Surrogate-model predictions

1. GaN, N_{i}–I_{N} complex: ML-hybrid DFT (HSE06) (remark: shallow levels aren't counted) charge-state transition level (3+/2+) under the CBM 2.72 eV
2. zinc blende SiC, Fe_{i}–O_{Si} complex: surrogate hybrid DFT (HSE06) complex binding energy for (O_{Si}–Fe_{i})^{•} formed from O_{Si}^{×} + Fe_{i}^{•} (energy released on pairing) 1.72 eV
3. monoclinic ZrO2 [P2_1/c, #14], O_{i}–Ga_{Zr} complex: surrogate hybrid DFT (HSE06) complex binding energy for (Ga_{Zr}–O_{i})^{•} formed from Ga_{Zr}′ + O_{i}^{••} (energy released on pairing) 1.36 eV
4. monoclinic HfO2, F_{O}–As_{O} complex: ML-predicted hybrid DFT (HSE06) complex binding energy for (As_{O}–F_{O})′′ formed from As_{O}′ + F_{O}′ (energy released on pairing) 0.83 eV
5. alpha-Al2O3 [R-3c, #167], Fe_{Al}–Be_{Al} complex: ML-predicted hybrid DFT (HSE06) (remark: shallow levels aren't counted) charge-state transition level (+/0) under the CBM 7.07 eV
6. bixbyite In2O3 [Ia-3], interstitial Be next to interstitial Cu: ML-estimated hybrid DFT (HSE06) complex binding energy for (Be_{i}–Cu_{i})^{••••} formed from Be_{i}^{••} + Cu_{i}^{••} (energy released on pairing) -1.17 eV
7. rutile GeO2, interstitial Mo (Mo_{i}) diffusion, 2+ charge state: surrogate DFT (r2SCAN) migration barrier 1.52 eV